According to ML-r2SCAN meta-GGA, the (101) surface of Fe3Ni (space group Cmcm) has an E<sub>vac</sub> − E<sub>F</sub> of 4.50 eV.

According to ML-HSE06 hybrid DFT, SrTiSiGeW<sub>2</sub>N<sub>8</sub> (space group P2<sub>1</sub>) has an estimated band gap E<sub>g</sub> of 1.89 eV.

At the ML-r2SCAN meta-GGA level, Ag<sub>6</sub>ZnCl<sub>8</sub> (space group Imma) shows a hole effective mass m<sub>h</sub>* of 1.54 m0.

According to ML-r2SCAN+rVV10, 53HfO<sub>2</sub>·20.5La<sub>2</sub>O<sub>3</sub>·26.5MgO glass (remark: a learned potential made the glass) has an E of 112 GPa.

At the ML-r2SCAN meta-GGA level, Cu<sub>3</sub>ZnTi<sub>4</sub>O<sub>12</sub> (space group Im-3) shows an estimated band gap E<sub>g</sub> of 1.19 eV.

According to ML-r2SCAN meta-GGA, Ti<sub>7</sub>Cu<sub>11</sub>I<sub>2</sub>O<sub>22</sub> (space group P-1) has a mean linear CTE at 300 K of 8.6 10⁻⁶/K.

According to ML-r2SCAN with HSE06's shift, amorphous Ca54B31Mg15 oxynitride with 22% N (remark: a learned potential made the glass; this method failed a lab check) has an estimated Tauc gap energy E<sub>T</sub> of 4.32 eV.

At the ML-r2SCAN+rVV10 with HSE06 band edges level, the Cu interstitial in BiRhS (space group P2<sub>1</sub>3) (growth conditions most conducive to defect formation) (remark: further charges may be stable) shows a defect formation energy with E<sub>F</sub> halfway between the VBM and CBM of 1.29 eV.

At the ML-r2SCAN meta-GGA level, Ca9P2S6 (space group Cmcm) shows a G-modulus of 31.4 GPa.

According to ML-DD-RSH-CAM, the Cu interstitial in Ac<sub>2</sub>Ti<sub>4</sub>O<sub>11</sub> (space group C2/c) (remark: further charges may be stable) has an E(0/-1) - E<sub>VBM</sub> of 5.28 eV.

According to ML-r2SCAN meta-GGA, Sr<sub>3</sub>VMg<sub>3</sub> (space group C2/m) has a Drude plasma frequency of 2.13 eV.

At the ML-r2SCAN+rVV10 level, Cmc2<sub>1</sub> HfGeTe<sub>4</sub>(010) on top of I-42d CuGaS<sub>2</sub>(101), coincidence cell 2 (remark: this method failed a lab check) shows a W<sub>sep</sub> of 0.30 J m⁻².

At the ML-r2SCAN meta-GGA level, amorphous SiO2/HfO2 with an oxide layer of 75% Zr and 25% Li (remark: a learned potential made the glass; this method failed a lab check; the HfO2 is largely crystalline) shows a threshold voltage shift of -0.362 V.

According to ML-r2SCAN meta-GGA, amorphous Fe69Co20B11 (remark: a learned potential made the glass; the modulus is about 15% above a fully relaxed glass's) has an E of 159 GPa.

At the ML model of a dielectric-dependent hybrid+SOC level, the LaAlO<sub>3</sub>/NaSbO<sub>3</sub> heterojunction, strained to LSAT (001) (remark: this method failed a lab check) shows a barrier height for holes going from LaAlO<sub>3</sub> to NaSbO<sub>3</sub> of 0.81 eV.

At the ML-r2SCAN meta-GGA level, Bi<sub>2</sub>OS<sub>2</sub> (space group P2<sub>1</sub>/c) shows a static dielectric constant of 50.8.

At the ML-HSE06 hybrid DFT level, a Nb-for-Hf substitution in Ag<sub>4</sub>HfTe<sub>4</sub> (space group I-42m) (remark: further charges may be stable) shows an E(+1/0) - E<sub>VBM</sub> of 0.70 eV.

According to ML-r2SCAN meta-GGA, an amorphous SiO<sub>2</sub>/HfO<sub>2</sub> gate stack with 50% La–50% Ra oxide dipole layer (remark: a learned potential made the glass; this method failed a lab check; the HfO2 is largely crystalline) has a threshold voltage shift of -0.917 V.

At the ML model of a learned potential level, 37.5La<sub>2</sub>O<sub>3</sub>·33Al<sub>2</sub>O<sub>3</sub>·21.4SiO<sub>2</sub>·8Ta<sub>2</sub>O<sub>5</sub> glass shows a mass density (ρ) of 5.03 g/cm^3.

According to ML-r2SCAN meta-GGA, the Si(001)/TiN interface, with Te segregated at the interface has an interfacial energy γ of 1.81 J m⁻².

According to ML-r2SCAN meta-GGA, 34.2Al<sub>2</sub>O<sub>3</sub>·59.1SiO<sub>2</sub>·6.7TiO<sub>2</sub> glass (remark: a learned potential made the glass) has a formation energy per atom of -3.02 eV per atom.

At the ML-r2SCAN+rVV10 level, amorphous Y94O6 at 2.122 g/cm³ (remark: a learned potential made the glass) shows an E of 44.2 GPa.

According to ML-r2SCAN meta-GGA, a neutral vacant Sc site in BaSr<sub>7</sub>Sc<sub>4</sub>N<sub>8</sub>F<sub>4</sub> (space group Pnma) (Sc-rich growth conditions) has a ΔE<sub>f</sub> of 7.19 eV.

According to ML-r2SCAN+U, NiCo2O4 (space group Fd-3m) has an incompressibility of 230 GPa.

According to ML-r2SCAN+rVV10 with HSE06 band edges, 1L-GeS in contact with 1T-TaS<sub>2</sub> (remark: this method failed a lab check) has an n-type SBH of 1.94 eV.

At the ML-r2SCAN meta-GGA level, B<sub>3</sub>Ag (space group Pmmn) shows a G-modulus of 107 GPa.

At the ML-r2SCAN+rVV10 with HSE06 band edges level, Pnma GeSe(001) with a F-43m ScNiBi(110) overlayer shows a barrier height for holes going from ScNiBi to GeSe of 0.61 eV.

At the ML-r2SCAN+rVV10 level, a neutral S vacancy in Eu7ErS8 (space group Pbcn) (S-rich) shows a ΔE<sub>f</sub> of 5.33 eV.

At the ML-r2SCAN meta-GGA level, MgRu<sub>4</sub>S<sub>8</sub> (space group R-3m) shows a ΔH<sub>f</sub> of -0.64 eV per atom.

At the ML-r2SCAN+rVV10 level, BaSr<sub>2</sub>MnS<sub>4</sub> (space group Cmcm) shows a hole effective mass m<sub>h</sub>* of 3.12 m0.

At the ML-r2SCAN+rVV10 level, Fm-3m Cu(100) on top of I-42d CuGaS<sub>2</sub>(110) (remark: this method failed a lab check) shows a W<sub>sep</sub> of 1.48 J m⁻².

According to ML-r2SCAN+rVV10, P6<sub>3</sub>/mmc TlInS<sub>2</sub>(0001) on top of R-3m RbHoS<sub>2</sub>(0001) (remark: this method failed a lab check) has a W<sub>sep</sub> of 0.87 J m⁻².